These calculated values have been blurred a little, so none is exact.

Estimated pair binding energy (neutral defects, > 0 is attractive) for an aluminum-on-gallium substitution paired with an aluminum-on-gallium substitution (Al_Ga–Al_Ga) in indium gallium zinc oxide (InGaZnO4) (P2/m, chemically ordered alloy) (approximate HSE06): 0.3 eV.
With approximate r²SCAN, the metastable (1−/2−) double acceptor level above the valence band for a fluorine-on-oxygen substitution paired with interstitial hydrogen (F_O–H_i) in baddeleyite-type hafnium(IV) oxide is 4.8 eV.
The valence band offset of GaS with respect to LaOBr obtained with approximate r2SCAN+rVV10 with HSE06 band edges for 1L-LaOBr/1L-GaS (remark: this method failed a lab check: barrier for holes) is about 0.9 eV.
For S incorporated on the N sublattice at the AlN-on-GaN(0001) interface (2.85·10¹⁴ at./cm²), we find the approximate HSE06 relative energy (N site in bulk-like AlN vs. main interface site) to be about 0.56 eV.
In this work, the (1+/3−) transition level below the conduction band for a fluorine-on-oxygen substitution paired with a titanium vacancy (F_O–V_Ti) in rutile titanium(IV) oxide (P42/mnm) (remark: sensitive to the host's soft mode; the host may rearrange around F_O–v_Ti(+1); F_O–v_Ti can rearrange into a lower defect) at the approximate HSE06 level is about 2.27 eV.
Note on the HfPdSn (100)/Ca2AsI (10-14) interface: conduction band offset of HfPdSn with respect to Ca2AsI with approximate r2SCAN+rVV10 with HSE06 band edges is about -0.2 eV.
We consider S substituting for As or P at the In0.5Al0.5As/InP(001) interface (1.43·10¹⁴ at./cm²), for which the approximate HSE06 relative energy (As site in bulk-like In0.5Al0.5As vs. main interface site) is 0.13 eV.
The entry for Li dissolved in Al at 800 K records the approximate r²SCAN free energy of grain boundary segregation as -0.11 eV.
Modelling Se_Ge or Se_Si at the Ge/Si(001) interface (1.69·10¹⁴ at./cm²) with approximate r²SCAN, one finds that the segregation energy from bulk Si is 0.01 eV.
